compound  symmetry  method  B_0 [GPa]
Li4GaN4  P-42m  ML-r²SCAN  86
Ca3Al2InAg3  Pm  ML-r²SCAN  55
Al3Zn2CuAg3Po9  Cm  ML-r²SCAN+rVV10  42
Ti3CoAu  Cmcm  ML-r²SCAN  145
PdIr2Sn3  Pmc21  ML-r²SCAN  150
Sr3CaV4O12  P2/m  ML-r²SCAN+U  188
BaGe4O9  C2  ML-r²SCAN  101
RbK2PaF8  I-4m2  ML-r²SCAN  38
Ca2Co3P5  Ibam  ML-r²SCAN  126
RbSb3Mn2O10  R3  ML-r²SCAN+U  100
Ti2Nb5Se2  I4/mmm  ML-r²SCAN+rVV10  98
MgZnP2Se6  P21  ML-r²SCAN+rVV10  29
SnTa2O6  C2/m  ML-r²SCAN  100
B2PS  P-3m1  ML-r²SCAN+D4  64
Zr7Sb  Im-3m  ML-r²SCAN  99
Cs2SiTe3  C2/m  ML-r²SCAN+rVV10  13